Approximate values from a learned model for materials that may not exist (not calculations):

With ML-r2SCAN+rVV10, we obtain for a dilute Zr solute in Ge [R-3m] a solution energy referenced to the solute's elemental chemical potential of 0.7 eV. With ML-hybrid DFT (HSE06), we obtain for CsErTa3Ge3O14 [R-3m] (remark: 4f levels left out) an estimated band-gap energy of 2.5 eV. Calculations on Ga₈GeSe₇S₆ [P4/mmm, tetragonal] with ML-r2SCAN+rVV10 yield a modulus of rigidity (G) of 24 GPa. With ML-DFT (r2SCAN), we obtain for the (Al_Cu + Cu_Al) defect complex in Ti₃CuAl₂N [Fd3̄m, cubic] (charge: 0) an energy required to interchange two atoms on nearby lattice sites of 1.0 eV. With ML-DFT (r2SCAN), we obtain for NiGe on GaN(000-1) an interfacial energy of 1.7 J m-2. Calculations on Li₆Be₂TcBr₆Cl₈ [Cm, monoclinic] with ML-DFT (r2SCAN) yield a heat of formation of -1.6 eV/atom. With ML-r2SCAN+U, we obtain for the (111) surface of Sr2CrTaO6 [Fm-3m] (from the bulk band edges) an E_vac − E_VBM of 4.0 eV. With ML-r2SCAN with HSE06 band edges, we obtain for a Ta₂Ni/GaP (110) stack (remark: this method failed a lab check) an E_c − E_F at the interface of 1.2 eV. Calculations on the (112̄3) surface of La₃AlO₆ [R3̄, rhombohedral] with ML-RPBE yield a DFT (RPBE) adsorption energy for S* of -0.3 eV. With ML-r2SCAN+rVV10, we obtain for amorphous aluminum-oxygen (46 at.% Al and 54 at.% O, density 2.627 g/cm³) (remark: a learned potential made the glass) a modulus of elasticity of 220 GPa. With ML-DFT (r2SCAN), we obtain for the (Li_Pa + Pa_Li) defect complex in Li₇PaO₆ [R3, rhombohedral] (charge: 0) an energy required to interchange two atoms on nearby lattice sites of 2.5 eV. With ML-r2SCAN+rVV10, we obtain for a-(La₀.₇₈Y₀.₂₂)₂O₃ (remark: a learned potential made the glass) a modulus of elasticity of 81 GPa.